Estimated by a model fitted to DFT

1. SiC, N_C bound to a nearest-neighbour C vacancy in charge state +3, 3C: surrogate r2SCAN rate-limiting migration barrier 5.14 eV